Estimated by a model fitted to DFT

ML-r2SCAN+rVV10 run on Fe3Si (111)/MnSb (10-11) stack finished: W_sep = 3.15 J/m²
ML-r2SCAN+rVV10 run on Cr (111)/NbTe4 (100) stack finished: W_sep = 2.17 J/m²
ML-r2SCAN+rVV10 run on Pm-3m SrMg(100) on Pbam PbZrO3(001) (remark: this method failed a lab check: work of separation) finished: W_sep = 2.05 J/m²
ML-r2SCAN+rVV10 run on CaTi2O4 (001)/GdVO4 (110) stack (remark: this method failed a lab check: work of separation) finished: W_sep = 1.54 J/m²